Estimated by a model fitted to DFT

a film of MoSe2(0001) [P63/mmc] on LiH(100) [Fm-3m] was studied in ML-predicted r2SCAN+rVV10, where its work of separation per unit area equals 0.4 J/m².

Pt(111) on Ga2O3(0001) (corundum structure) was studied in ML-predicted r2SCAN+rVV10 (remark: this method failed a lab check: a work of adhesion's change between two substrates), where its interface separation energy equals 1.2 J/m².

Within ML-predicted r2SCAN+rVV10, Ca(001) on bixbyite-type Sc2O3(110) (remark: this method failed a lab check: a work of adhesion's change between two substrates) is found to have an interface separation energy of 1.2 J/m².

a film of CuS2(110) [Pa-3] on LiZnN(110) [F-43m] was studied in ML-predicted r2SCAN+rVV10 (remark: this method failed a lab check: work of separation), where its work of separation per unit area equals 1.1 J/m².